Rough figures, taken from calculations and perturbed at random.

The entry for a pair made of oxygen-site carbon and zirconium-site yttrium in monoclinic ZrO2 (P21/c) (remark: C_O–Y_Zr(+5) may not be converged) records the approximate DFT-HSE06 metastable (+4/+5) charge transition level below the CBM as 2.2 eV.
The approximate DFT-HSE06 number for the metastable (-4/-3) charge transition level below the CBM of a pair made of hafnium-site titanium and a hafnium monovacancy in hafnon (HfSiO4) (remark: Ti_Hf–v_Hf(-4) may not be converged) is about 5.29 eV.
Based on approximate DFT-HSE06, the metastable (+1/+2) charge transition level below the CBM for S on O's site next to Y on Hf's site in monoclinic HfO2 (P21/c) (remark: a level of S_O–Y_Hf may be missing) is estimated at about 4.07 eV.
The table lists the approximate DFT-HSE06 metastable (+4/+5) charge transition level below the CBM for a pair made of indium-site molybdenum and oxygen-site nitrogen in cubic In2O3 (remark: the host may rearrange around Mo_In–N_O(+4)) as 2.96 eV.
Applied to Ge on La's site next to Zr on La's site in hexagonal La2O3 (P-3m1), approximate DFT-HSE06 gives the metastable (-2/-1) charge transition level below the CBM as 1.29 eV.
Our approximate DFT-HSE06 estimate of the metastable (+1/+2) charge transition level below the CBM for In on Zn's site next to a vacancy of O in wurtzite ZnO (P63mc) is 1.73 eV.
